Sr5Li15Zr2Tc3N15 in R-3 by ML-r²SCAN (remark: without LO-TO splitting) → ω_max(Γ) 812 cm-1
Y3Au3Sb4 in I-43d by ML-r2SCAN+rVV10 (remark: without LO-TO splitting) → ω_max(Γ) 180 cm-1
AgCl in P63mc by ML-r²SCAN (remark: without LO-TO splitting) → ω_max(Γ) 198 cm-1
B22P3SeS3 in P-3m1 by ML-r²SCAN (remark: without LO-TO splitting) → ω_max(Γ) 1094 cm-1
ordered Cd0.5Zn0.5SiAs2 in I-4 by ML-r2SCAN+rVV10 (remark: without LO-TO splitting) → ω_max(Γ) 398 cm-1
AcCeAmAg4TeO12 in Cm by ML-r²SCAN (remark: without LO-TO splitting) → ω_max(Γ) 667 cm-1
PtSb2S4 in P-1 by ML-r2SCAN+rVV10 (remark: without LO-TO splitting) → ω_max(Γ) 373 cm-1
Si3Te2O12 in R-3 by ML-r²SCAN (remark: without LO-TO splitting) → ω_max(Γ) 1095 cm-1
MgZnGe2P4 in Cmcm by ML-HSEsol (remark: without LO-TO splitting) → ω_max(Γ) 438 cm-1
dicesium trisulfide in Cmc21 by ML-r2SCAN+rVV10 (remark: without LO-TO splitting) → ω_max(Γ) 472 cm-1
Ti5Ge2S3O20 in P212121 by ML-r2SCAN+rVV10 (remark: without LO-TO splitting) → ω_max(Γ) 1168 cm-1
Mn2PtBr8 in C2/m by ML-r2SCAN+U+rVV10 (remark: without LO-TO splitting) → ω_max(Γ) 264 cm-1
K8Bi2Po in Immm by ML-r2SCAN+rVV10 (remark: without LO-TO splitting) → ω_max(Γ) 145 cm-1
Cs2KPd3F12 in C2 by ML-r2SCANh (remark: without LO-TO splitting) → ω_max(Γ) 589 cm-1
Mg6Sn7O20 in P-1 by ML-r²SCAN (remark: without LO-TO splitting) → ω_max(Γ) 726 cm-1
InGaTeO6 in P321 by ML-r2SCAN+rVV10 (remark: without LO-TO splitting) → ω_max(Γ) 773 cm-1